Every entry in this file is a machine-learned estimate of what the listed functional would return, not a calculated or measured result. Some random noise has been added.

[estimated HSE06] The binding energy (energy released when two neutral defects form a neutral pair) for the Ru_i defect directly beside the Be_Ge substitutional defect in SiGe, ordered as zinc blende (the real alloy is random) is 2.32 eV.
For reference, the estimated HSE06 pair binding strength (energy by which the neutral pair lies below its separate neutral constituents) for the Zr-on-Ge substitution immediately neighbouring N substituting for Ge in SiGe (F-43m) is about 2.0 eV.
The defect-pair binding energy obtained with estimated HSE06 for Ca substituting for Ge and a single C interstitial side by side in SiGe (remark: all defects neutral) is 1.5 eV.
For the pairing energy (isolated neutral defects minus neutral pair, positive if bound) for the Ni-on-Ge substitution as a nearest neighbour of a single N interstitial in SiGe, ordered as zinc blende (the real alloy is random), the estimated HSE06 value is 1.1 eV.
At the estimated HSE06 level, the pair binding strength (energy by which the neutral pair lies below its separate neutral constituents) for Se occupying one Si site in the first coordination shell of the Hf-on-Si substitution in Si (Fd-3m) is 1.3 eV.
Going by estimated HSE06, the interstitial-to-cluster binding energy for a vacancy whose nearest neighbours include two Bi in Si (Fd-3m) with a single Pd interstitial attached (remark: all defects neutral) should be 2.3 eV.
The estimated HSE06 prediction for the binding energy (energy released when two neutral defects form a neutral pair) of germanium with a substitutional Si atom sitting right next to one Na atom in place of a host Ge atom is about 0.6 eV.
The predicted binding energy (cost of moving the two defects far apart, all species neutral) for one O atom in place of a host Ge atom immediately neighbouring one Ga atom in place of a host Ge atom in Ge (Fd-3m), using estimated HSE06, is 1.03 eV.
Estimated HSE06 | a complex of one vacancy and one B on adjoining lattice sites in silicon after capturing the O_i defect | sequential binding energy (energy with which the preformed neutral cluster holds one further neutral interstitial) | 2.5 eV
Result for Au on the Ge sublattice and B substituting for Si in adjacent positions in the SiGe, ordered as zinc blende (the real alloy is random) lattice, estimated HSE06 level, pair binding strength (energy by which the neutral pair lies below its separate neutral constituents): -0.1 eV.
Our estimated HSE06 estimate of the pairing energy (isolated neutral defects minus neutral pair, positive if bound) for the 1NN complex of a single Ba atom replacing Ge with B on the Si sublattice in SiGe, ordered as zinc blende (the real alloy is random) is 0.9 eV.
For a dopant-vacancy complex of composition As3CV in Ge, estimated HSE06 gives the total neutral-cluster binding energy as 4.56 eV.
Using estimated HSE06, we find that the interstitial binding energy (relative to the existing neutral cluster and a distant neutral interstitial, positive if bound) for interstitial Cr attached to a cluster of four N substituted next to a vacancy in silicon is about -0.12 eV.
In estimated HSE06, the pairwise binding energy associated with a single Mn atom replacing Ge and the Nb-on-Ge substitution on neighbouring sites in SiGe, ordered as zinc blende (the real alloy is random) (remark: all defects neutral) is about 1.5 eV.
What does estimated HSE06 give for the defect binding energy (pair and separate parts all uncharged, positive means bound) of substitutional Mn on the Ge site paired with Mg substituting for Ge at nearest-neighbour distance in Ge? about 0.16 eV.
The neutral-pair binding energy (positive when the pair is more stable than its separate neutral parts) that estimated HSE06 assigns to a single Cd atom replacing Ge in the first coordination shell of Zr at a site normally held by Ge in SiGe (F-43m) is 0.94 eV.
What does estimated HSE06 give for the binding energy of a single vanadium interstitial adjacent to the C_Si substitutional defect in silicon (remark: all defects neutral)? 0.3 eV.
For interstitial H bound to a dopant-vacancy complex of composition B4V in germanium, estimated HSE06 gives the capture energy (drop in energy on adding one neutral interstitial to the neutral cluster) as 3.0 eV.
